- Mo₂Sr₃O₇ in Fmmm: ML-r2SCAN+U shifted to the HSE06 gap refractive index at 589 nm 2.41
- Ti₂TaCa₇N₉ in P2₁/m: ML-r2SCAN shifted to the HSE06 gap refractive index at 589 nm 2.56
- NbPr₂O₅F in P2₁/c: ML-r2SCAN shifted to the HSE06 gap refractive index at 589 nm 2.07
- MnEuCsO₃ in Cmcm: ML-r2SCAN+U shifted to the HSE06 gap refractive index at 589 nm 2.02
- C10H14O3S2 in P21: ML-r2SCAN+rVV10 shifted to the HSE06 gap refractive index at 589 nm 1.74
- La₂NiO₄ in P2₁/c: ML-r2SCAN+U shifted to the HSE06 gap refractive index at 589 nm 2.14
- BaDyFe2O5 in Pmma: ML-r2SCAN+U shifted to the HSE06 gap refractive index at 589 nm 2.26
- Ra2TcF8 in C2/m: ML-r2SCAN shifted to the HSE06 gap refractive index at 589 nm 1.55